# Neural-network predictions for known or invented materials (not simulated directly)

Calculations on the (100) surface of YSbS3 (P21/m) with ML-r²SCAN yield an ionisation energy of 5.7 eV.

With ML-HSE, we obtain for interstitial H in Cd2TeSe (P-4m2) (remark: further charges may be stable) a transition level ε(0/+1) measured from the VBM of 1.3 eV.